Estimated by a model fitted to DFT

compound; space group; system; functional; migration barrier [eV]
zinc-blende boron nitride; F-43m; interstitial cobalt (Co_i) diffusion, charge state +1; ML-estimated hybrid DFT (HSE06); 1.45
tetragonal zirconium oxide; P4_2/nmc; interstitial gallium (Ga_i) diffusion, charge state +3; ML-predicted hybrid DFT (HSE06); 1.93
zinc-blende ZnSe; F-43m; diffusion of the W_Zn-V_Zn complex, charge state 0; ML-DFT (r2SCAN); 1.91
ordered zinc-blende InGaAs2; P-4m2; interstitial platinum (Pt_i) diffusion, charge state 0; surrogate DFT (r2SCAN); 0.49
rhombohedral yttrium oxide fluoride; R-3m; interstitial bromine (Br_i) diffusion, charge state +1; ML-predicted DFT (r2SCAN); 1.1
hexagonal lanthanum(III) oxide; P-3m1; interstitial carbon (C_i) diffusion, charge state +2; ML-predicted hybrid DFT (HSE06); 1.39
rhombohedral lanthanum aluminum oxide; R-3c; interstitial tungsten (W_i) diffusion, charge state +3; ML-predicted DFT (r2SCAN); 2.27
GaSb; F-43m; Mo migration by the interstitial mechanism, zinc-blende, charge 0; surrogate DFT (r2SCAN); 0.95